Properties predicted by machine learning for materials that may not exist:

Ta7Si (Pm-3) was studied in ML-PBEsol + SOC, where its phonon-limited resistivity at 300 K equals 127 μΩ cm. Zr5CAs3 (P63/mcm) was studied in ML-GGA-PBEsol, where its phonon-limited resistivity at 300 K equals 121 μΩ cm. Within ML-r²SCAN, V2Y (I4/mcm) is found to have a phonon-limited resistivity at 300 K of 121 μΩ cm. ScZrAl2 (P-6m2) was studied in ML-r²SCAN, where its phonon-limited resistivity at 300 K equals 39.9 μΩ cm. Within ML-r²SCAN, NbV2 (Fddd) is found to have a phonon-limited resistivity at 300 K of 94 μΩ cm. Within ML-r²SCAN, DyZnAu (P-6m2) is found to have a phonon-limited resistivity at 300 K of 27.2 μΩ cm. Hf2TiZnN (P4/mmm) was studied in ML-r²SCAN, where its phonon-limited resistivity at 300 K equals 44.7 μΩ cm. MnB (Pnma) was studied in ML-GGA-PBEsol, where its phonon-limited resistivity at 300 K equals 25.5 μΩ cm.